Estimates for ideal, clean interfaces

compound  theory  remark  work of separation [J/m²]
PdTe(0001)/TlAgTe(001)  ML-estimated r2SCAN+rVV10  this method failed a lab check: work of separation  1.07
Ga(001)/LaSn₃(111)  ML-estimated r2SCAN+rVV10  -  1.28
Ti₂AlN(0001)/CaMg₂As₂(0001)  ML-estimated r2SCAN+rVV10  this method failed a lab check: work of separation  1.94
α-W(110)/Cu₃NbSe₄(110)  ML-estimated r2SCAN+rVV10  this method failed a lab check: work of separation  1.83
Pa-3 PdAs2(111) on P4/mmm TiAl(001)  ML-estimated r2SCAN+rVV10  -  4.04
Li₃As(0001)/Na₂Te(111)  ML-estimated r2SCAN+rVV10  -  0.44
TiW(100) [bcc (100)]/ZrB₂(101̄1)  ML-estimated r2SCAN+rVV10  -  3.87
FePt(101)/Ca₂SiO₄(100)  ML-estimated r2SCAN+rVV10  this method failed a lab check: work of separation  0.56
Ca(111) on Sr-ended SrVO3(001) (cubic perovskite structure)  ML-estimated r2SCAN+rVV10  this method has passed no lab check, and failed one on pairs that react  0.77
PtS₂(0001)/ZnSiO₃(110)  ML-estimated r2SCAN+rVV10  -  0.37
ThP(100)/Mo₂N(001)  ML-estimated r2SCAN+rVV10  -  2.89
film of Ca(111) on TaN(101̄0) (tungsten carbide structure)  ML-estimated r2SCAN+rVV10  this method has passed no lab check, and failed one on pairs that react  2.25
Ga(010) on ReB2(10−10) (rhenium diboride structure)  ML-estimated r2SCAN+rVV10  this method has passed no lab check, and failed one on pairs that react  3.13
NbGa₃(112)/TaSe₃(001)  ML-estimated r2SCAN+rVV10  -  1.04
film of Os(0001) on LiAlO₂(100) (γ-LiAlO2 structure)  ML-estimated r2SCAN+rVV10  this method failed a lab check: a work of adhesion's change between two substrates  0.69
film of Pb(001) on N-terminated TaN(101̄2) (tungsten carbide structure)  ML-estimated r2SCAN+rVV10  this method has passed no lab check, and failed one on pairs that react  0.89